These calculated values have been blurred a little, so none is exact

monoclinic hafnium dioxide [P2<sub>1</sub>/c, monoclinic], Ba<sub>Hf</sub>–W<sub>Hf</sub>
functional: approximate DFT-HSE06
association energy for (Ba<sub>Hf</sub>-W<sub>Hf</sub>)′′ from Ba<sub>Hf</sub>′′ + W<sub>Hf</sub><sup>×</sup> (positive if bound): 0.2 eV